Estimates, from a fitted model

Columns: ML-estimated band gap [eV]; ML-estimated bulk modulus [GPa]; ML-estimated thermal conductivity [W/(m K)]
PrCa2PO6: 5.8, 118, 2.0
Mg0.6Mn0.4GeN2: 2.9, 159, 11
Sr3Bi0.46Sb0.6Mn0.97O0.05 [Pm-3m]: 0.51, 31.9, 0.9
Cu2Sn0.36Si0.64S3 [Cc]: 1.7, 82, 1.4
Sn2MgPrS6: 1.3, 57, 0.9
Pb0.03Mn0.97S2: 1.9, 62, 3.4
BH3Sb4O9: 3.5, 33.1, 1.3
Rb0.09Ag0.91HgI3: 2.2, 14.3, 0.24
InLiSb2Te5: 0.61, 30.0, 0.63
Cs2HgTe0.3H4Se1.7O2: 2.1, 16.8, 0.61
SrBa2As2: 1.4, 30.5, 1.3
BiAgCs2H6: 1.6, 15.5, 0.9
Zn0.3Mg0.7Hg3Se2Cl4: 2.3, 28.2, 0.43
Ba4YO10B3: 5.5, 76, 1.6
Nd3Cs3P4S16: 3.2, 23.2, 0.9
In1.44Ga0.56CuS3.5: 1.7, 65, 2.0
Cd2.85Mn0.15As2: 0.43, 57, 1.4
Eu4Cs4C2F5: 1.4, 29.9, 1.2
LaAlZn2Te5 [Cmc21]: 1.4, 37.3, 0.8
La6Ce2Sb2S15: 1.7, 63, 0.76
Cr0.5Co0.5CuO2: 2.4, 154, 5.1
TbAs5: 0.50, 61, 2.1
Ga0.796In0.204As0.2Sb0.8: 0.55, 58, 5.0
Sr8Na3Ti2N9: 1.9, 69, 1.8
SnCuLaSe3: 1.3, 45.7, 0.74
Gd0.04Eu0.96O: 1.0, 109, 2.3
Li2Te0.8Be0.2S3: 2.2, 29.1, 1.5
Sr8Yb2IrO14: 2.0, 104, 2.3
CuIn0.9Al0.1Se2: 1.1, 57, 3.2
Eu3Te2Se [Cc]: 1.9, 42.5, 1.7
P0.94Sb0.06: 0.60, 27.3, 7.4
Cu2Eu2O5: 2.1, 119, 4.1